Estimates, from a fitted model

Each compound, then its ML-estimated static dielectric constant
CaSmGaO₄: 15
PbSeTeO₆: 20
MnNd₂NiO₆: 18
FeNbS₄: 19
Rb₆Mo₁₁O₃₆: 11
Zn₂B₂O₅: 7.2
Nd₂MnCuO₆: 21
Ce₂Zn₃Cd₃Rh₆O₁₉: 16